Surrogate-model predictions

## InGaZnO4 [P2/m], K_In-Sn_Zn pair, an ordered alloy
ML-HSE06 results
binding energy associated with K_In(0) + Sn_Zn(+2) → K_In–Sn_Zn(+2): 0.27 eV

## diamond, substitutional Mg on the C site directly beside one Li atom in an interstitial position
ML-predicted HSE06 results
binding energy evaluated at mid-gap: 3.98 eV

## beta-Si3N4, C on Si's site next to Ta on Si's site
surrogate HSE06 results
binding energy (positive if they attract) (Fermi level at the valence band's top): 0.27 eV

## wurtzite GaN, Y substituting for Ga next to Li on the Ga sublattice
ML-predicted HSE06 results
pair binding energy at total charge 0: 0.35 eV

## monoclinic HfO2, Al_Hf-Hf_O complex
surrogate HSE06 results
binding energy of the complex formed via Al_Hf(-1) + Hf_O(+6) → Al_Hf–Hf_O(+5): 3.44 eV

## 3C-SiC [F-43m], nearest-neighbour pair of the Co interstitial and substitutional B on the C site
ML-predicted HSE06 results
binding energy of the 0 complex: 1 eV

## α-quartz SiO2, Zn replacing a Si atom beside B in place of one Si atom
ML-estimated HSE06 results
energy lowering upon pairing, B_Si(-1) + Zn_Si(-2) → B_Si–Zn_Si(-3): -1.76 eV

## bulk hexagonal BN, nearest-neighbour configuration of Ag on the B sublattice and Se on the N sublattice
ML-HSE06 results
binding energy of the pair in charge state -1: 3.09 eV

## theta-Al2O3 [C2/m], As_O-Li_i complex
surrogate HSE06 results
fixed-charge binding energy (q = +1): 0.27 eV

## monoclinic ZrO2 [P21/c], In_Zr-Si_O pair
estimated HSE06 results
binding energy for E_F pinned at the host's own trapped hole's level: 1.19 eV

## HfSiO4 [I41/amd], first-neighbour pair formed by substitutional F on the O site and Ta occupying one Hf site
estimated HSE06 results
binding energy of the -5 complex: -0.25 eV

## MgO [Fm-3m], germanium at a magnesium site paired with an iron atom at an interstitial site
ML-predicted HSE06 results
binding energy in the neutral charge state: 0.86 eV